non-crystalline Te₀.₅₆Se₀.₃Ge₀.₀₇Sb₀.₀₇ by ML-r2SCAN (remark: a learned potential made the glass) => static dielectric constant 27.1
junction between GaAs₁₋ₓSbₓ (x = 0.5) and AlAs₁₋ₓSbₓ (x = 0.9375) (substrate: InP(001)) by ML-HSE06+SOC (remark: this method failed a lab check) => hole barrier from the first layer into the second 0.03 eV
La₂YGaO₆(121) [P2₁/c] by ML-r2SCAN => ionization energy 5.77 eV
Al0.875Ga0.125P0.6875Sb0.3125/AlP0.9375Sb0.0625 on GaAs(001) by ML-HSE06+SOC (remark: this method failed a lab check) => electron barrier from the first layer into the second -0.33 eV
Ge (germanium) [P6₃/mmc], isolated Mg impurity by ML-r2SCAN => heat of solution from its element 0.68 eV
Pm-3m BaNbO3(110) on P-3m1 La2O3(0001) by ML-r2SCAN+rVV10 with HSE06 band edges (remark: this method failed a lab check) => electron barrier 1.27 eV
non-crystalline Ga₀.₆₁Nb₀.₃₉O₁.₈₉ by ML-r2SCAN+rVV10 (remark: a learned potential made the glass) => density 4.74 g/cm³
Tm₄CoGe [P6̄2m] by ML-r2SCAN, quasi-harmonic to first order => mean linear thermal expansion at 300 K by r2SCAN 11.8 10⁻⁶/K
CuSc₃O₆ [R3̄], at 300 K by ML-r2SCAN => isotopically pure lattice thermal conductivity 11.3 W/(m K)
Ce₂Co₅BO [F4̄3m] by ML-r2SCAN => plasma frequency 1.45 eV
junction between SrₓPb₁₋ₓTiO₃ (x = 0.5) and NaSbO₃ (substrate: NdGaO₃(001)) by an ML model of a dielectric-dependent hybrid+SOC (remark: this method failed a lab check) => hole barrier from the first layer into the second 2.13 eV
cubic KZnF₃ (110) on hexagonal AlN (101̄0) by ML-r2SCAN+rVV10 (remark: this method failed a lab check) => work of separation 1.95 J/m²